Approximate values: calculated results with some random noise added.

Method: approximate HSE06; property: binding energy (positive if they attract) (between neutral defects); structure: a pair made of a substitutional Al impurity at the Zn site and the H interstitial in zinc-blende ZnS; value: about 2.80 eV.
For As on Ga's site next to Zn on Ga's site in zinc-blende GaAs (F-43m), the binding energy (positive if they attract) (between neutral defects) expected from approximate HSE06 is about 0.98 eV.
Density functional theory with approximate HSE06 puts the binding energy (positive if they attract) (between neutral defects) for Al on Ga's site next to a vacancy of Ga in wurtzite GaN (P63mc) at about -0.3 eV.
With exchange and correlation described by approximate HSE06, the binding energy (positive if they attract) (between neutral defects) for O on P's site next to a vacancy of In in zinc-blende InP (F-43m) (remark: O_P–v_In can rearrange into a lower defect; v_In(0) can rearrange into a lower defect; the host may rearrange around v_In(0); v_In can rearrange into a lower defect) is about 2.1 eV.
Property: binding energy (positive if they attract) (between neutral defects); system: a pair made of a substitutional C impurity at the Ga site and a substitutional Si impurity at the Ga site in wurtzite gallium nitride; approximate HSE06 value: 0.37 eV.
As for a pair made of a substitutional Mg impurity at the Hf site and a substitutional Zr impurity at the Hf site in monoclinic hafnium oxide (P21/c), the binding energy (positive if they attract) (between neutral defects) with approximate HSE06 comes out at -0.10 eV.
The value we adopt for the approximate HSE06 binding energy (positive if they attract) (between neutral defects) of a pair made of a substitutional P impurity at the Si site and the H interstitial in ZrSiO4 (zirconium silicate) (I41/amd) is 3.05 eV.
System: a pair made of the H interstitial and the H interstitial in ordered Hf0.5Zr0.5O2 (Pc, ordered mixed crystal); functional: approximate HSE06; binding energy (positive if they attract) (between neutral defects): 2.77 eV.
Next is a pair made of a substitutional C impurity at the N site and a substitutional Si impurity at the Al site in 2H-aluminum nitride, where approximate HSE06 puts the binding energy (positive if they attract) (between neutral defects) at 5.4 eV.
